Approximate values from a learned model for real and hypothetical materials (not calculations)

MgTi4Rh5 [P4/mmm] was studied in ML-r2SCAN, where its cohesive energy per atom with spin-orbit coupling (SOC) equals 5.5 eV atom⁻¹.
Within ML-r²SCAN+rVV10, scandium sesquitelluride [P2_1/m] is found to have a cohesive energy per atom with spin-orbit coupling (SOC) of 4.4 eV atom⁻¹.
platinum silver antimonide (Pt8AgSb2) [Immm] was studied in ML-r2SCAN, where its cohesive energy per atom with spin-orbit coupling (SOC) equals 4.6 eV atom⁻¹.
BaLa2Rh9 [R-3m] was studied in ML-r2SCAN, where its cohesive energy per atom with spin-orbit coupling (SOC) equals 5.1 eV atom⁻¹.
Within ML-r2SCAN, Ti4SnSiC2 [P-6m2] is found to have a cohesive energy per atom with spin-orbit coupling (SOC) of 6.0 eV atom⁻¹.
Within ML-r2SCAN, Ta2Nb3CuPd4 intermetallic [R-3m] is found to have a cohesive energy per atom with spin-orbit coupling (SOC) of 5.7 eV atom⁻¹.
Th5CdAs2Se2 [R-3m] was studied in ML-r²SCAN+rVV10, where its cohesive energy per atom with spin-orbit coupling (SOC) equals 5.6 eV atom⁻¹.
Within ML-r2SCAN, Ni5Sn7 intermetallic [C2] is found to have a cohesive energy per atom with spin-orbit coupling (SOC) of 3.8 eV atom⁻¹.
lanthanum copper rhodium antimonide (La2Cu4RhSb3) [I-43m] was studied in ML-r2SCAN, where its cohesive energy per atom with spin-orbit coupling (SOC) equals 4.2 eV atom⁻¹.
Within ML-r2SCAN, Ba3CaCu3Bi4IrO24 [Pm] is found to have a cohesive energy per atom with spin-orbit coupling (SOC) of 4.1 eV atom⁻¹.
Within ML-r²SCAN+rVV10, GaSeF [P-1] is found to have a cohesive energy per atom with spin-orbit coupling (SOC) of 3.7 eV atom⁻¹.
Within ML-r2SCAN, TaNiAl [R-3] is found to have a cohesive energy per atom with spin-orbit coupling (SOC) of 5.7 eV atom⁻¹.
Within ML-r2SCAN, Hf3Rh4Pt intermetallic [R-3m] is found to have a cohesive energy per atom with spin-orbit coupling (SOC) of 6.5 eV atom⁻¹.
SrZnBi3 intermetallic [Pmn2_1] was studied in ML-r²SCAN+rVV10, where its cohesive energy per atom with spin-orbit coupling (SOC) equals 2.3 eV atom⁻¹.
hafnium magnesium silicide (Hf2MgSi) [Cmcm] was studied in ML-r2SCAN, where its cohesive energy per atom with spin-orbit coupling (SOC) equals 5.0 eV atom⁻¹.
Within ML-r2SCAN, Ra4SnBi [I4mm] is found to have a cohesive energy per atom with spin-orbit coupling (SOC) of 2.4 eV atom⁻¹.
Within ML-r²SCAN+rVV10, Hg9Bi6P13 [P21212] is found to have a cohesive energy per atom with spin-orbit coupling (SOC) of 2.3 eV atom⁻¹.
Within ML-r²SCAN+rVV10, potassium copper uranium telluride (KCuUTe3) [Cmcm] is found to have a cohesive energy per atom with spin-orbit coupling (SOC) of 3.8 eV atom⁻¹.
Within ML-r2SCAN, Na8Sc3Ta [R-3m] is found to have a cohesive energy per atom with spin-orbit coupling (SOC) of 2.2 eV atom⁻¹.
P5Si3C [P6_3/mcm] was studied in ML-r2SCAN, where its cohesive energy per atom with spin-orbit coupling (SOC) equals 4.4 eV atom⁻¹.
Within ML-r2SCAN, strontium gold vanadium silicide (Sr2AuV4Si3) [R-3c] is found to have a cohesive energy per atom with spin-orbit coupling (SOC) of 4.3 eV atom⁻¹.
beryllium platinum titanium oxide (Be2PtTiO6) [P2_1/c] was studied in ML-r2SCAN, where its cohesive energy per atom with spin-orbit coupling (SOC) equals 5.7 eV atom⁻¹.
Within ML-r2SCAN, Ir4InHg3 intermetallic [Pmm2] is found to have a cohesive energy per atom with spin-orbit coupling (SOC) of 3.4 eV atom⁻¹.
Within ML-r2SCAN, Te6Ag5Ga [Immm] is found to have a cohesive energy per atom with spin-orbit coupling (SOC) of 2.6 eV atom⁻¹.